# A fitted model's guesses for real and hypothetical materials

| compound | space group | system | method | result |
|---|---|---|---|---|
| Ba4 C1 N4 (001) surface | Pnma | from the bulk band edges | ML-HSE06 | electron affinity (EA) 0.2 eV |
| Ni2PdMg2 | P4/mbm | - | ML-r2SCAN | ε″ (interband, 2 eV) 16 |